Properties predicted by machine learning for possibly hypothetical materials (not simulated directly).

According to ML-HSE06 + SOC, the ZnSe/Al₀.₆₂₅Ga₀.₃₇₅As₀.₆₈₇₅P₀.₃₁₂₅ heterojunction grown on GaAs(001) (remark: this method failed a lab check) has a band offset CBM(Al₀.₆₂₅Ga₀.₃₇₅As₀.₆₈₇₅P₀.₃₁₂₅) − CBM(ZnSe) of 0.15 eV.